Calculated results with some random noise added

monoclinic HfO2 [P21/c], nitrogen atom at an interstitial site next to a nitrogen atom at an interstitial site | approximate HSE06 (remark: N_i can rearrange into a lower defect) | association energy for N_i(+1) + N_i(+1) → N_i–N_i(+2) 2.21 eV
α-Al2O3, N on O's site next to a vacancy of Al | approximate HSE06 (remark: N_O–v_Al can rearrange into a lower defect; v_Al can rearrange into a lower defect) | binding energy of the neutral pair 4.07 eV